Calculated results with some random noise added

sapphire (Al2O3), Zn_Al–N_O pair by approximate hybrid DFT (HSE06) (remark: N_O–Zn_Al(+4) may not be converged) -> binding energy Eb (N_O³⁺ + Zn_Al⁺ ⇌ (N_O-Zn_Al)⁴⁺, > 0 is attractive) 1.27 eV